Machine-learning estimates, not calculations

[ML-estimated HSE06] w-AlN, I on N's site next to P on N's site: binding energy when E_F lies at mid-gap = 0.1 eV
[ML-estimated HSE06] hexagonal La2O3 in P-3m1, nearest-neighbour pair of C at a site normally held by La and Sn at a site normally held by La: reaction energy gain for C_La(+3) + Sn_La(+1) → C_La–Sn_La(+4) = 0.6 eV
[ML-estimated HSE06] alpha-quartz GeO2 in P3121, P_Ge-Te_O complex: complex binding energy with E_F at mid-gap = 0.38 eV
[ML-predicted HSE06] sapphire (Al2O3), Be interstitial paired with the F-on-O substitution at nearest-neighbour distance: binding energy (positive if they attract) (between neutral defects) = 1.07 eV
[estimated HSE06] bulk 2H-WSe2, complex of As on the W site and a Ti_W substitution (remark: shallow levels aren't counted): 0/-1 charge-state transition energy above the VBM = 0.19 eV
[ML-HSE06] monoclinic HfO2, 1NN complex of one Ta atom in place of a host Hf atom with an interstitial Li atom: energy released by the reaction Ta_Hf(-1) + Li_i(0) → Ta_Hf–Li_i(-1) = 0.42 eV
[ML-predicted HSE06] alpha-quartz SiO2, nearest-neighbour pair of an interstitial O atom and an extra F atom between lattice sites: binding energy of the pair in charge state 0 = 1.91 eV
[ML-estimated HSE06] monoclinic ZrO2 in P21/c, complex of Si on the O sublattice and one Nb atom in place of a host Zr atom at nearest-neighbour separation (remark: shallow levels aren't counted): +1/-1 level, VBM-referenced = 3.01 eV
[surrogate HSE06] wurtzite GaN in P63mc, Cd substituting for Ga paired with P replacing a Ga atom: binding energy, neutral complex from neutral partners = 3.54 eV
[surrogate HSE06] cubic In2O3, Na occupying one In site with the Ge_In substitutional defect as its nearest neighbour: association energy for Ge_In(+1) + Na_In(0) → Ge_In–Na_In(+1) = 0.58 eV
[estimated HSE06] wurtzite ZnO, oxygen atom occupying a zinc site next to an iron atom at an interstitial site (remark: shallow levels aren't counted): E(0/-1) − E_VBM = 2.5 eV
[ML-predicted HSE06] SiC, Ta interstitial in the +5 charge state, 3C: energy barrier for diffusion (excluding formation) = 3.23 eV
[ML-HSE06] diamond-cubic Ge in Fd-3m, first-neighbour pair formed by Li at an interstitial site and S substituting for Ge: binding energy for E_F pinned at mid-gap = 0.53 eV
[ML-predicted HSE06] ZnS, N in interstitial configuration in the -3 charge state, zinc-blende: migration barrier = 1.7 eV
[ML-estimated HSE06] HfZrO4 in Pc, Mg at a Zr site next to an extra, interstitial H atom, an ordered alloy: binding energy when E_F lies at the host's own trapped hole's level = 0.35 eV
[surrogate r2SCAN] TiO2 in I41/amd, interstitial Mo diffusion, anatase, charge +3: migration barrier = 1.53 eV
[ML-estimated HSE06] rock-salt MgO, Na_Mg substitutional defect and one Lu atom in place of a host Mg atom side by side: binding energy when E_F lies at the valence band's top = 0.15 eV
[ML-predicted HSE06] β-Ga2O3, nearest-neighbor pair of Na on the Ga site and Mo in place of one Ga atom (remark: shallow levels aren't counted): ε(0/-1) − E_V = 2.82 eV
[ML-HSE06] zinc-blende SiGe in F-43m, As on Si's site next to Bi on Ge's site, an ordered alloy: binding energy for all-neutral constituents = 0.37 eV
[ML-predicted HSE06] crystalline InGaZnO4, with Ga and Zn ordered in rows, substitutional Na on the In site in the first coordination shell of one Sc atom in place of a host Ga atom (remark: shallow levels aren't counted): transition level above valence band (0/-1) = 0.64 eV
[surrogate HSE06] BN in F-43m, nearest-neighbour configuration of interstitial Cl and one Fe atom in place of a host B atom: binding energy (positive if they attract) (Fe_B(0) + Cl_i(+1) → Fe_B–Cl_i(+1)) = 0.87 eV